non-crystalline Si$_{0.5}$Y$_{0.35}$Ca$_{0.15}$O$_x$ by ML-HSE06 hybrid DFT (remark: a learned potential made the glass) → estimated band gap (tail states included) 5.64 eV
amorphous Sb37Te29S34 by ML-HSE06 hybrid DFT (remark: a learned potential made the glass) → estimated band gap excluding tail states 1.59 eV
non-crystalline Al$_{0.67}$Si$_{0.23}$La$_{0.1}$O$_x$ by ML-HSE06 hybrid DFT (remark: a learned potential made the glass) → estimated band gap (tail states included) 5.48 eV
non-crystalline Al$_{0.43}$Y$_{0.4}$Si$_{0.17}$O$_x$ by ML-HSE06 hybrid DFT (remark: a learned potential made the glass) → estimated band gap (tail states included) 5.41 eV